Estimates, from a fitted model

compound | ML-estimated enthalpy of formation [eV/atom]
RbSTl is -0.81
orthorhombic Br3CdK (space group Pnma, No. 62) is -1.48
FeO6Sm3 (space group Cmc21) is -3.28
LiCeS2 (space group I41/amd) is -2.14
Co3Re is -0.01
Rb3EuP2O8 is -2.81
Tb2Ag3C3Se3N5 is -0.45
RbIBr2 is -1.12
Ag9P3SO15 is -1.33
FeI3 is -0.30
CCd2 is 0.58
Rb2Pr3I11 is -1.70
Li2Ag2SO5 is -1.51
Na2ReBr6 is -1.06
RuI4 is -0.16
YBrO is -3.31
GeCoNi2 (space group Pm-3m) is -0.23
Ti0.96In0.04 is -0.05
Mn3Co (space group Immm) is -0.13
Na3CaH5 is -0.38
LuIn2 is -0.49
CsRbPtCl6 is -1.44
Y2O2Fe2OS2 is -2.38
Cu1.78Se0.7Te0.3 is -0.17